Machine-learning estimates for real and hypothetical materials

Calculations on the (010) Al<sub>4</sub>S<sub>3</sub> surface in Pnnm with ML-r2SCAN+rVV10 yield a γ<sub>surf</sub> of 0.5 J/m^2.
With ML-DFT-r2SCAN, we obtain for the (0001) Mo<sub>5</sub>Si<sub>2</sub>C<sub>4</sub>Te<sub>6</sub>S<sub>2</sub> surface in P3 a γ<sub>surf</sub> of 0.0 J/m^2.
With ML-DFT-r2SCAN, we obtain for the (100) Nb<sub>4</sub>Si<sub>2</sub>BSeS<sub>8</sub> surface in F-43m a γ<sub>surf</sub> of 0.3 J/m^2.
With ML-DFT-r2SCAN, we obtain for the (0001) Nb<sub>5</sub>Se<sub>8</sub> surface in P312 a γ<sub>surf</sub> of 0.2 J/m^2.
Calculations on the (201) Cd<sub>5</sub>Ga<sub>2</sub>Te<sub>8</sub> surface in P-4 with ML-DFT-r2SCAN yield a γ<sub>surf</sub> of 0.3 J/m^2.
With ML-r2SCAN+D4, we obtain for the (20-1) Nb<sub>2</sub>O<sub>3</sub>Br<sub>4</sub> surface in C2/c a γ<sub>surf</sub> of 0.1 J/m^2.
With ML-DFT-r2SCAN, we obtain for the (100) surface of HfWC2 in Pnma a γ<sub>surf</sub> of 3.0 J/m^2.
Calculations on the (111) Rb<sub>3</sub>CoI<sub>5</sub> surface in I4/mcm with ML-DFT-r2SCAN yield a γ<sub>surf</sub> of 0.1 J/m^2.
Calculations on the (11-1) surface of Hf2Ge3Cl5F15 in C2/c with ML-r2SCAN+rVV10 yield a γ<sub>surf</sub> of 0.2 J/m^2.
Calculations on the (132) surface of Ca4AgP3 in Imm2 with ML-DFT-r2SCAN yield a γ<sub>surf</sub> of 0.8 J/m^2.
With ML-DFT-r2SCAN, we obtain for the (041) tin surface in C2/c a γ<sub>surf</sub> of 0.5 J/m^2.
With ML-DFT-r2SCAN, we obtain for the (001) CaLa<sub>3</sub>C<sub>6</sub> surface in C2 a γ<sub>surf</sub> of 0.8 J/m^2.
With ML-DFT-r2SCAN, we obtain for the (103) ScNiRh surface in Imma a γ<sub>surf</sub> of 2.0 J/m^2.
Calculations on the (11-20) LiGeSbF<sub>6</sub> surface in P3 with ML-r2SCAN+rVV10 yield a γ<sub>surf</sub> of 0.3 J/m^2.
With ML-r2SCAN+rVV10, we obtain for the (01-11) surface of Cd5TeS4 in P3m1 a γ<sub>surf</sub> of 0.5 J/m^2.
With ML-DFT-r2SCAN, we obtain for the (201) Sr<sub>2</sub>BN<sub>2</sub>Br surface in Pnma a γ<sub>surf</sub> of 0.6 J/m^2.